Estimates for ideal, clean interfaces

CdZnTe₂ (100) (P-4m2) [zincblende (110)]/GaN (111)B (F-43m) stack; ML-estimated r2SCAN+rVV10; work of separation W_sep: 1 J/m2
TiIr₃ (100) (Pm-3m)/RbTmS₂ (10-11) (R-3m) stack; ML-estimated r2SCAN+rVV10 (remark: this method failed a lab check: work of separation); work of separation W_sep: 1.6 J/m2
W (110) (Im-3m)/TmTl (100) (Pm-3m) stack; ML-estimated r2SCAN+rVV10; work of separation W_sep: 3.3 J/m2
Pt (100) (Fm-3m)/Ti (0001) (P6₃/mmc) stack; ML-estimated r2SCAN+rVV10; work of separation W_sep: 6.7 J/m2
TiW (111) (Fd-3m) [bcc (111)]/InGaP₂ (100) (P-4m2) [zincblende (110)] stack; ML-estimated r2SCAN+rVV10 (remark: this method failed a lab check: work of separation); work of separation W_sep: 3.5 J/m2
I4/mcm Ir3Si(101) on Fm-3m Pt(100); ML-estimated r2SCAN+rVV10; work of separation W_sep: 4.7 J/m2
Fd-3m NdPt2(100) on I-42d MgGeP2(001); ML-estimated r2SCAN+rVV10 (remark: this method failed a lab check: work of separation); work of separation W_sep: 3 J/m2
BeSe (110) (F-43m)/PbTe (110) (Fm-3m) stack; ML-estimated r2SCAN+rVV10; work of separation W_sep: 0.3 J/m2
Yb (111) (Fm-3m)/Ta₂Si (101) (I4/mcm) stack; ML-estimated r2SCAN+rVV10; work of separation W_sep: 2.3 J/m2
Pnma Ir2Si(010) on P21/m ZrSe3(001); ML-estimated r2SCAN+rVV10 (remark: this method failed a lab check: work of separation); work of separation W_sep: 1.2 J/m2
Pt(111) on ZrSi(111) (FeB structure); ML-estimated r2SCAN+rVV10 (remark: this method has passed no lab check, and failed one on pairs that react); work of separation W_sep: 4.6 J/m2
V₃Ge (100) (Pm-3n)/MoO₂ (001) (P4₂/mnm) stack; ML-estimated r2SCAN+rVV10; work of separation W_sep: 3.7 J/m2